R-3m TlSbTe2(10-14) on a F-43m GaSb(110) substrate by ML-r2SCAN+rVV10 with HSE06 band edges -> valence band offset of TlSbTe2 with respect to GaSb -0.17 eV